Predictions of a model fitted to DFT for possibly hypothetical materials (not calculations):

Calculations on Pb(111) on LiYF4(101) (scheelite structure) with ML-r²SCAN+rVV10 (remark: this method failed a lab check) yield an interfacial work of separation of 0.27 J m-2.
With ML-r²SCAN, we obtain for one germanium and one boron atom with their lattice sites swapped in Mg2SnGe2B2Ru4 in Cmc2_1, No. 36 (charge: 0) a formation energy of a pair of neighbouring anti-site defects of 1.84 eV.